Estimates from a network trained on simulations for materials that may not exist (not first-principles results).

Formula & Functional & Remark & ΔV$_T$ [V] \\
\hline
a-SiO$_2$/(Sn,Ca)O$_x$/a-HfO$_2$ (Sn:Ca = 75:25 in the interlayer) & ML-DFT-r2SCAN & a learned potential made the glass; this method failed a lab check; the HfO2 is largely crystalline & -0.253 \\
a-SiO$_2$/(Pr,Mg)O$_x$/a-HfO$_2$ (Pr:Mg = 75:25 in the interlayer) & ML-DFT-r2SCAN & a learned potential made the glass; this method failed a lab check; the HfO2 is largely crystalline & -0.567 \\